Estimates, from a fitted model

# ML-estimated bulk modulus [GPa]; ML-estimated melting point [kelvin]; ML-estimated volume per atom [Å³]
ErFe4Mg3O12 182, 1681, 10.03
Ca1 Na1 O2 (space group C2/m, #12) 77, 1649, 13.21
Hf3 N1 Ni2 (space group P4_132, #213) 198, 2032, 14.55
Co1.01Ni0.01O2 58, 1046, 10.32
C1 Se1 Ti2 172, 2540, 13.44
Li1.92Rb0.08Se 32.6, 1391, 18.97
Cu2 Mo3 N1 269, 1574, 12.54
Bi1 Li1 O3 90, 1193, 11.89